Estimated by a model fitted to DFT

crystal, case, functional, migration barrier [eV]
AsGa, "interstitial W diffusion, +3 charge state", ML-r²SCAN, 1.69